# Properties predicted by machine learning (not calculations)

Formula	Space group	System	Functional	Remark	Result
a-(Al2O3)0.35(SiO2)0.54(Li2O)0.109	-	-	ML-r²SCAN+rVV10	a learned potential made the glass	Young's modulus 94 GPa
a-(SnO2)0.432(Ga2O3)0.173(ZnO)0.333(In2O3)0.062	-	-	ML-r²SCAN+rVV10	a learned potential made the glass	density (d) 6.10 g/cc
Ba3ZnSe4	#121	-	ML-r²SCAN+rVV10	-	estimated bandgap energy 2.01 eV
(221) Ba3RhO surface	#221	-	ML-DFT-PBEsol	-	vacuum work function 2.20 eV
Ag2GeWO6	#143	-	ML-DFT-r2SCAN	-	estimated bandgap energy 1.75 eV
Rb3BiSe3	#198	-	ML-DFT-HSE06	-	electronic part of the relative permittivity (εel) 4.10
Na3BSe3	P63/m	(0001) surface	ML-DFT-r2SCAN	-	ionization energy 5.18 eV
LaH2(110) (Fm-3m) on Tc(0001) (P6_3/mmc)	-	-	ML-r²SCAN+rVV10	this method failed a lab check	interfacial work of separation 2.18 J/m^2
(10-10) 6H-Ba3ZnSb2O9 surface	-	-	ML-DFT-r2SCAN	-	H2O adsorption energy (r2SCAN) -0.93 eV
ZnPdH2	#123	-	ML-DFT-HSE06	-	estimated bandgap energy 0.00 eV
1L-phosphorene in contact with NbS2	-	-	ML-r²SCAN+rVV10	-	unrelaxed work of separation W_sep 0.36 J/m^2
LaNi2Ga3	#63	-	ML-DFT-HSE06	-	estimated bandgap energy 0.00 eV